Estimates, from a fitted model

For each compound: ML-estimated total thermal conductivity [W/(m K)]; ML-estimated enthalpy of formation [eV per atom]
NaTl2Br3 = 0.358, -1.16
Ca2Sb2Se5 [P21/c] = 0.94, -1.09
Na$_3$Ga$_3$P$_4$ = 3.81, -0.55
Fe$_{1.95}$Ga$_{0.05}$O$_3$ = 9.5, -1.72
HfGe$_{1.6}$Sb$_{0.4}$ = 12.4, -0.58
ZnSnP$_{0.28}$As$_{1.72}$ = 2.48, -0.25
KMoC$_2$N$_5$ = 3.77, -0.17
Te$_4$Sn$_3$Cl = 0.57, -0.39
TaTeS = 5.8, -0.82
Hf$_2$AsS = 14.2, -1.40
WO$_2$F$_2$ = 2.99, -2.42
CaIr$_3$ = 15.8, -0.31
Zr$_{0.73}$Ti$_{0.27}$CoSb = 11.8, -0.75
Ca$_{2.958}$Mn$_{0.0029}$Co$_{0.0001}$Fe$_{0.099}$Al$_{1.94}$Si$_3$O$_{12}$ = 7.2, -3.41
Sc$_3$Sb$_5$O$_{12}$ = 2.50, -2.38
Al$_2$Zr$_2$SiO$_9$ = 4.12, -3.54
Pd$_{0.0097}$Pt$_{0.9603}$S$_2$ = 74, -0.37
CeTeP = 1.61, -1.38
TlCdInTe$_3$ = 0.443, -0.41
Sr$_{0.03}$Ca$_{0.974}$Mg$_{0.982}$Fe$_{0.011}$Mn$_{0.003}$C$_2$O$_6$ = 5.3, -2.39
Cs$_2$Mo$_3$PdS$_7$Cl$_{10}$ = 0.95, -0.99
Ca$_6$CoSb$_2$ [P$\bar{6}$2m] = 1.17, -0.66
Sr$_2$PtO$_4$ = 2.85, -2.21
Li$_2$Yb$_2$Gd$_2$Si$_6$O$_{21}$ = 3.96, -3.33